In place of calculations or measurements, all entries below give a machine-learned model's estimate of what the named method would yield. Some random noise has been added.

The ML-predicted HSE06 value of the binding energy (neutral pair relative to its separate neutral parts, positive if bound) for S on the Ge sublattice paired with Al at an interstitial site at nearest-neighbour distance in SiGe is 2.1 eV.
ML-predicted HSE06 pair binding energy (neutral charge states, negative if unbound) for the first-neighbour pair formed by N occupying one Te site and the Si-on-Te substitution in CdTe (F-43m): -0.3 eV.
If ML-predicted r2SCAN+rVV10 is used for a layer of Pd(111) on a substrate of anti-CdI2-type Ta2C(01-12) with an amount of N equivalent to 0.57 ML sandwiched between them (remark: this method has passed no lab check, and failed one on pairs that react), the resulting relaxed work of adhesion is 1.6 J/m².
Our ML-predicted HSE06 estimate of the binding energy (cost of moving the two defects far apart, all species neutral) for Bi occupying one Si site adjacent to one Y atom in place of a host Ge atom in SiGe, ordered as zinc blende (the real alloy is random) is 2.3 eV.
